Estimates, from a fitted model

Columns: ML-estimated enthalpy of formation [eV atom⁻¹]; ML-estimated melting point [K]; ML-estimated hardness [gigapascals]
BaSb | -1.1 1451 1.78
BRu5 | -0.06 1932 8.1
GdO | -3.1 2836 7.3
SnP2Ru2O10 | -1.9 1307 9.5
Fe0.97Al0.03N0.91 | -0.23 1669 6.1
NaIBr2 | -1.0 471 0.427
TbNiCu4 | -0.23 1303 5.2
BaB4 | -0.39 2659 22.5
NaBaO | -1.8 1043 1.65
Hg4Se | -0.06 548 0.478
AgHfNCl2 | -1.4 1121 2.45
Cs4K10Tm2V2O15 | -2.3 1162 2.19
Re3Co17Yb2 | -0.05 1556 6.2
Be3As2 | -0.28 1766 6.0
GeGd6Te10 | -1.4 1537 1.97
MnTi3 | -0.12 1579 4.67
MgGeI6 | -0.61 549 1.10
Ba4P2O | -1.6 1491 2.40
Ag3As | 0.03 915 1.52
Ta3Pb | 0.02 1988 3.95
Na2Se5 | -0.54 575 0.81
Al0.1Fe0.9N0.91 | -0.29 1573 8.0
MgNaN | -0.54 1313 5.7
DyO2 (Pna21) | -3.4 2347 7.8